Predictions of a model fitted to DFT for possibly hypothetical materials

Th4NSe5 (C2/m)
functional: ML-r2SCAN
predicted energy gap: 0.0 eV

BaCa4Zr14V7Rh7 (C2/m)
functional: ML-r2SCAN
predicted energy gap: 0.0 eV

Ba3GaN3H2 (P21)
functional: ML-r²SCAN+rVV10
predicted energy gap: 1.6 eV

Os8CuTa2 (C2/m)
functional: ML-r2SCAN
predicted energy gap: 0.0 eV

YCuAlN (P4/nmm)
functional: ML-r2SCAN
predicted energy gap: 0.0 eV

Y3Ag4Al4 (Immm)
functional: ML-r2SCAN
predicted energy gap: 0.0 eV

Ca2MgH6 (Pc)
functional: ML-r²SCAN+rVV10
predicted energy gap: 3.4 eV

Mg9Zn3Cu6B2O18 (P2_13)
functional: ML-r2SCAN
predicted energy gap: 1.6 eV

Y8C3NS4 (R-3m)
functional: ML-r2SCAN
predicted energy gap: 0.0 eV

ThBaAsN (R-3m)
functional: ML-r²SCAN+rVV10
predicted energy gap: 0.7 eV

SrNdAlO4 (P212121)
functional: ML-r2SCAN
remark: 4f levels left out
predicted energy gap: 5.0 eV

La4CoCd (F-43m)
functional: ML-r2SCAN
predicted energy gap: 0.0 eV

NaAlSbH (R-3m)
functional: ML-r2SCAN
predicted energy gap: 1.8 eV

BaCo4Zn (F-43m)
functional: ML-r2SCAN
predicted energy gap: 0.0 eV

TiAl2IrO7 (Pna21)
functional: ML-r²SCANh
predicted energy gap: 1.3 eV

Pr3NbO4Cl6 (R32)
functional: ML-r2SCAN
remark: 4f levels left out
predicted energy gap: 3.6 eV